Estimated by a model fitted to DFT

Sb(0001) on B-ended YB2(0001) (aluminium diboride structure) by ML-predicted r2SCAN+rVV10 (remark: this method has passed no lab check, and failed one on pairs that react) → work of separation 1.5 J m-2